At the ML-DFT (PBEsol) level, Mo4Ga3In17 [P321] shows a phonon-limited resistivity at 300 K of 57 μΩ cm.
At the ML-r2SCAN meta-GGA level, MnInSc6Te8 [P42/mmc] shows a bulk modulus of 54 GPa.
According to ML-r2SCAN meta-GGA, the (0001) surface of Cs2PtC2 [P-3m1] has a surface energy of 0.20 J/m2.
At the ML-r2SCAN meta-GGA level, a neutral Al monovacancy in Mg2Sc20Al3Fe5Cu10 [#99] (aluminum-rich environment) shows a formation energy of 1.99 eV.
At the ML-r2SCAN+rVV10 level, the YN(100) [Fm-3m]/ScNi2(100) [Fd-3m] interface (remark: this method failed a lab check) shows a work of separation of 2.19 J/m².
At the ML-r2SCAN+rVV10 with HSE06 band edges level, P6/mmm ThIr5(0001) on I41/amd YPO4(100), fit 2 (remark: this method failed a lab check) shows an electron barrier of 3.53 eV.
According to ML-r2SCAN meta-GGA, the (1 1 0) surface plane of SnMoO4 [#198] (from the bulk band edges) has an ionization energy of 6.88 eV.
According to ML-HSE06 hybrid DFT, the (0001) surface of MgPdO3 [P-31c] (from the bulk band edges) has an ionization energy of 9.12 eV.
At the ML-r2SCAN+rVV10 level, amorphous B52N39H9 at 2.889 g/cm³ (remark: a learned potential made the glass) shows a Young's modulus of 481 GPa.
At the ML model of a dielectric-dependent hybrid+SOC level, a LaScxIn1−xO3 (x = 0.75)/SrZrxHf1−xO3 (x = 0.25) heterostructure, pseudomorphic on KTaO3(001) (remark: this method failed a lab check) shows a hole barrier from the first layer into the second of 0.55 eV.
At the ML-r2SCAN+rVV10 with HSE06 band edges level, VH2(111) [Fm-3m] on MoS2(0001) [R3m] (remark: this method failed a lab check) shows an electron barrier of 0.46 eV.
According to an ML model of the study of adsorption in HSE06 (starting from r2SCAN's structures), the (1 0 3) surface plane of FeNi2Rh9 [#123] has an adsorption energy of OH by HSE06 of -0.03 eV.
According to ML-r2SCAN with HSE06 band edges, vanadium at the Si position in Ca2Si7O16 [#117] (remark: further charges may be stable) has a transition level above valence band (0/-1) of 4.26 eV.
According to ML-r2SCANh, NiBe2N2 [#139] (remark: without LO-TO splitting) has a highest zone-center phonon frequency of 967 cm-1.
According to ML-r2SCAN with HSE06 band edges, a ScB2 contact to InGaAs2(001) (remark: this method failed a lab check) has an electron barrier of -0.17 eV.
At the ML-r2SCAN+rVV10 level, NiAl(110) in contact with V2C(110) (remark: this method failed a lab check) shows a work of separation of 3.55 J/m².